1. Sc2S3 (#166): ML-r2SCANh (remark: without LO-TO splitting) top zone-centre optical mode 361 cm^-1
2. K0.5Na0.5TaO3/Sr0.5Pb0.5Hf0.5Ge0.5O3 on NdGaO3(001): an ML model of a dielectric-dependent hybrid+SOC (remark: this method failed a lab check) band offset VBM(first layer) − VBM(second layer) -1.19 eV
3. Mg2Si(110) [Fm-3m] deposited on Zn3Mo2O9(001) [P2_1/m]: ML-r2SCAN+rVV10 with HSE06 band edges band offset VBM(film) − VBM(substrate) 3.50 eV
4. amorphous Fe–Y (75 at.% Fe and 25 at.% Y): ML-r2SCAN (remark: a learned potential made the glass; the modulus is about 15% above a fully relaxed glass's) E-modulus 81 GPa
5. Cs3Cl4F (#9): ML-r2SCAN+rVV10 hole effective mass 9.6 m_e
6. BaLiSe4 (#19): ML-r2SCAN ion-clamped dielectric constant (r²SCAN) 7.15
7. junction between PbSnO3 and KNbO3 on a (001) PrScO3 substrate: an ML model of a dielectric-dependent hybrid+SOC (remark: this method failed a lab check) band offset CBM(second layer) − CBM(first layer) -0.61 eV
8. Li(110) bonded to MgWO4(010) (wolframite structure): ML-r2SCAN+rVV10 with HSE06 band edges n-SBH 0.42 eV
9. bodieite (Bi2(SO4)(TeO3)2): ML-r2SCAN (remark: without LO-TO splitting) top zone-centre optical mode 1070 cm^-1
10. AgNiSbS3 (#19), F atom occupying a S lattice site (FS): ML-HSE06 (remark: further charges may be stable) (0/1−) CTL above the VBM 1.37 eV
11. amorphous Nb90Al10 oxide: ML-r2SCAN+rVV10 (remark: a learned potential made the glass) formation energy per atom (E_form) -2.87 eV per atom
12. BS (#166), P atom occupying a S lattice site (PS): ML-DD-RSH-CAM (remark: further charges may be stable) (0/1−) CTL above the VBM 1.02 eV
13. junction between AlAs and Al0.625Ga0.375As0.875Sb0.125 on a (001) InP substrate: ML-HSE06+SOC (remark: this method failed a lab check) band offset CBM(second layer) − CBM(first layer) 0.18 eV
14. amorphous Ta0.86Si0.14O2.43: ML-r2SCAN with HSE06's shift (remark: a learned potential made the glass; this method failed a lab check) predicted band gap energy by the Tauc method 4.76 eV
15. junction between AlPSb (Sb fraction 0.25) and AlP on a (001) AlAs0.625P0.375 substrate: ML-HSE06+SOC (remark: this method failed a lab check) band offset CBM(second layer) − CBM(first layer) -0.19 eV
16. Ba2ZnO3 (#15), Au atom occupying a Ba lattice site (AuBa), growth conditions giving the lowest defect formation energy: ML-r2SCAN with HSE06 band edges (remark: further charges may be stable) defect formation energy at mid-gap 1.46 eV